Within an ML model of a dielectric-dependent hybrid+SOC, KNbO3/Ba0.5Sr0.5GeO3 on Ba0.5Sr0.5TiO3(001) (remark: this method failed a lab check) is found to have a conduction band offset of the second layer with respect to the first layer of -1.1 eV.
Within an ML model of a dielectric-dependent hybrid+SOC, PbSn0.5Ti0.5O3/Ca0.5Pb0.5ZrO3, strained to SrHf0.25Ti0.75O3 (001) (remark: this method failed a lab check) is found to have a conduction band offset of the second layer with respect to the first layer of 1.6 eV.
Within an ML model of a dielectric-dependent hybrid+SOC, silver antimonate/CaHf0.25Sn0.75O3, strained to BiAl0.75Sc0.25O3 (001) (remark: this method failed a lab check) is found to have a conduction band offset of the second layer with respect to the first layer of 3.5 eV.
KTa0.5Nb0.5O3/sodium tantalate, strained to AgNbO3 (001) was studied in an ML model of a dielectric-dependent hybrid+SOC (remark: this method failed a lab check), where its conduction band offset of the second layer with respect to the first layer equals 0.8 eV.
Within an ML model of a dielectric-dependent hybrid+SOC, β-Ga2O3/β-Al0.25Ga1.75O3 on β-Al1.5In0.25Ga0.25O3(010) (remark: this method failed a lab check) is found to have a conduction band offset of the second layer with respect to the first layer of 0.3 eV.
LaAl0.25Lu0.75O3/BaZr0.5Ti0.5O3, strained to BaSn0.5Ge0.5O3 (001) was studied in an ML model of a dielectric-dependent hybrid+SOC (remark: this method failed a lab check), where its conduction band offset of the second layer with respect to the first layer equals -2.8 eV.
Within an ML model of a dielectric-dependent hybrid+SOC, Ba0.5Pb0.5ZrO3/strontium zirconate, strained to NdGaO3 (001) (remark: this method failed a lab check) is found to have a conduction band offset of the second layer with respect to the first layer of 0.9 eV.
β-Al0.25In0.5Ga1.25O3/β-Al1.5In0.5O3, strained to β-Ga2O3 (010) was studied in an ML model of a dielectric-dependent hybrid+SOC (remark: this method failed a lab check), where its conduction band offset of the second layer with respect to the first layer equals 1.1 eV.
Ca0.5Pb0.5SnO3/yttrium indium oxide, strained to Sr0.5Pb0.5HfO3 (001) was studied in an ML model of a dielectric-dependent hybrid+SOC (remark: this method failed a lab check), where its conduction band offset of the second layer with respect to the first layer equals 1.0 eV.
Within an ML model of a dielectric-dependent hybrid+SOC, β-Al1.25In0.5Ga0.25O3/β-Al0.75In0.25GaO3, strained to β-Ga2O3 (−201) (remark: this method failed a lab check) is found to have a conduction band offset of the second layer with respect to the first layer of -0.1 eV.
Within an ML model of a dielectric-dependent hybrid+SOC, β-Al0.75Ga1.25O3/β-Al1.5In0.5O3, strained to β-Ga2O3 (001) (remark: this method failed a lab check) is found to have a conduction band offset of the second layer with respect to the first layer of 0.2 eV.
LaAl0.5Sc0.5O3/PbTiO3 on Sr0.5Pb0.5TiO3(001) was studied in an ML model of a dielectric-dependent hybrid+SOC (remark: this method failed a lab check), where its conduction band offset of the second layer with respect to the first layer equals -2.9 eV.
SrTiO3/SrZr0.75Hf0.25O3 on GdScO3(001) was studied in an ML model of a dielectric-dependent hybrid+SOC (remark: this method failed a lab check), where its conduction band offset of the second layer with respect to the first layer equals 1.8 eV.
Within an ML model of a dielectric-dependent hybrid+SOC, β-AlIn0.5Ga0.5O3/β-Al0.5In0.5GaO3 on β-Al0.25Ga1.75O3(−201) (remark: this method failed a lab check) is found to have a conduction band offset of the second layer with respect to the first layer of -0.2 eV.
Within an ML model of a dielectric-dependent hybrid+SOC, lead titanate/SrZr0.25Ti0.75O3, strained to KNbO3 (001) (remark: this method failed a lab check) is found to have a conduction band offset of the second layer with respect to the first layer of 0.2 eV.
K0.5Ag0.5TaO3/strontium stannate, strained to NdGaO3 (001) was studied in an ML model of a dielectric-dependent hybrid+SOC (remark: this method failed a lab check), where its conduction band offset of the second layer with respect to the first layer equals 0.4 eV.